Neural-network predictions for real and hypothetical materials

## Hf6Mo4Tc3Al [P-3m1]
ML-PBEsol results
bulk modulus B0: 189 GPa

## Cr₃Ge [Pm3̄m, cubic], pair of Cr_Ge and Ge_Cr antisite defects, charge: 0
ML-r²SCAN results
formation energy of a pair of neighbouring anti-site defects: 1.8 eV

## hafnium (Hf) [P6₃/mmc, hexagonal], Ge in dilute solid solution
ML-r²SCAN results
solution enthalpy referenced to the pure solute element: -0.6 eV

## Al0.625Ga0.375As0.0625Sb0.9375/In0.25Ga0.75As0.1875Sb0.8125 on GaSb(001)
ML-HSE06 + spin-orbit coupling results
remark: this method failed a lab check
conduction band lineup (In₀.₂₅Ga₀.₇₅As₀.₁₈₇₅Sb₀.₈₁₂₅ measured from Al₀.₆₂₅Ga₀.₃₇₅As₀.₀₆₂₅Sb₀.₉₃₇₅): -0.7 eV

## ML hafnium diselenide in contact with titanium disulfide
ML-r2SCAN+rVV10 with HSE06 band edges results
remark: this method failed a lab check
Schottky barrier height for electrons: 1.0 eV

## RbScF4 [C2/c], neutral F vacancy, F-rich
ML-r²SCAN results
E_form: 6.5 eV

## Nb3ZnAl [P4/nmm]
ML-r²SCAN results
modulus of rigidity (G): 65 GPa

## Zr₂VNiGe₂ [P4̄m2, tetragonal]
ML-r²SCAN results
predicted energy band gap: 0.0 eV

## Ge2SeS [P21/m], Tb on Ge's site
ML-r2SCAN+rVV10 with HSE06 band edges results
remark: further charges may be stable; 4f levels left out
acceptor ionization energy (0/-1): 1.4 eV

## Y₆Mo₂₃ [Fm3̄m, cubic]
ML-r2SCAN+rVV10 results
predicted energy band gap: 0.0 eV

## Ir₂TaGe [P6₃/mmc, hexagonal]
ML-r²SCAN results
formation energy from the elements: -0.5 eV atom⁻¹

## MnCoSn [Pnma, orthorhombic]
ML-PBEsol results
electrical resistivity at 300 K: 41 micro-ohm cm

## La12Ni5Zn [Immm]
ML-r²SCAN results
formation energy from the elements: -0.2 eV atom⁻¹

## amorphous Ge72Al28 oxynitride with 48% N
ML-r2SCAN+rVV10 results
remark: a learned potential made the glass
Young's modulus: 124 GPa

## C9H14Br5Cu2N [P-1]
ML-r2SCAN+rVV10 results
isotopically pure average lattice thermal conductivity at 300 K (r2SCAN, BTE): 0.9 W/(m K)

## Na₂CaS₂ [P3̄m1, trigonal]
ML-r2SCAN+rVV10 results
average electron effective mass: 0.4 mₑ